Estimates for ideal, clean interfaces

With ML-predicted r2SCAN+rVV10, we obtain for rhombohedral B(10-11) covered by orthorhombic Si2N2O(010) a work of separation of 4.07 J/m². With ML-predicted r2SCAN+rVV10, we obtain for cubic TiCoSb(110) covered by orthorhombic LaInO3(100) a work of separation of 2.4 J/m². With ML-predicted r2SCAN+rVV10, we obtain for cubic Rb2O(110) covered by tetragonal PtS(101) a work of separation of 1.09 J/m². Calculations on Fd-3m LaMg2(111) on P63/mmc Tl(10-11) with ML-predicted r2SCAN+rVV10 yield a work of separation of 1.68 J/m². With ML-predicted r2SCAN+rVV10, we obtain for hexagonal NbSi2(0001) covered by hexagonal Ru(10-10) a work of separation of 5.51 J/m². Calculations on orthorhombic BiVO4(010) covered by C49 ZrSi2(010) with ML-predicted r2SCAN+rVV10 (remark: this method failed a lab check: work of separation) yield a work of separation of 2.34 J/m². Calculations on orthorhombic MgSiN2(010) covered by cubic ZrMo2(110) with ML-predicted r2SCAN+rVV10 (remark: this method failed a lab check: work of separation) yield a work of separation of 2.59 J/m². With ML-predicted r2SCAN+rVV10, we obtain for tetragonal SrNb4O6(001) covered by tetragonal Ba2Nb5O9(001) a work of separation of 2.65 J/m². With ML-predicted r2SCAN+rVV10, we obtain for Cmc21 MoP2(010) on R-3m KNdTe2(0001) (remark: this method failed a lab check: work of separation) a work of separation of 0.36 J/m². Calculations on rhombohedral YOF(0001) covered by orthorhombic Zr2Se(010) with ML-predicted r2SCAN+rVV10 (remark: this method failed a lab check: work of separation) yield a work of separation of 0.93 J/m². With ML-predicted r2SCAN+rVV10, we obtain for orthorhombic CaZrO3(001) covered by fcc Ag(110) (remark: this method failed a lab check: work of separation) a work of separation of 0.91 J/m². Calculations on orthorhombic RbO(011) covered by layered LiNbO2(0001) with ML-predicted r2SCAN+rVV10 yield a work of separation of 1.06 J/m².